Output of a DFT surrogate for materials that may not exist (not calculations).

ML-r2SCAN predicts that FePd2Te2 in P2_1/m, No. 11 has a plasma frequency of 2.82 eV.

ML-DD-RSH-CAM predicts that a substitutional N impurity at the O site in O2Sr in C2/c, No. 15 (remark: further charges may be stable) has a transition level above valence band (+1/0) of 2.89 eV.

ML-r2SCAN+rVV10 with HSE06 band edges predicts that the interface between thallium(0001) and TiO2-terminated barium titanate (001) (cubic perovskite type) has an electron barrier of -0.03 eV.

an ML model of a dielectric-dependent hybrid + SOC predicts that Ba0.5Ca0.5Hf0.25Sn0.75O3/KTaO3 on SrTiO3(001) (remark: this method failed a lab check) has a hole barrier from the first layer into the second of -0.28 eV.

ML-r2SCAN gives the interface between Ru3Pt and a-ZrO2, with 2 interfacial O atoms per nm² (remark: a learned potential made the glass; this method failed a lab check) an effective work function of 4.86 eV.

an ML model of a dielectric-dependent hybrid + SOC gives the β-Al1.25In0.25Ga0.5O3/β-(Al0.125Ga0.875)2O3 interface, pseudomorphic on β-Al1.25In0.5Ga0.25O3(010) (remark: this method failed a lab check) an electron barrier from the first layer into the second of -0.49 eV.

ML-r2SCAN gives Ti2Pd on Ga2AsSb(110) an interface energy of 0.25 J/m².

ML-r2SCAN with HSE06 band edges gives a gadolinium disilicide contact on 4H-SiC(000-1) (remark: this method failed a lab check; 4f levels left out) an electron barrier of 2.51 eV.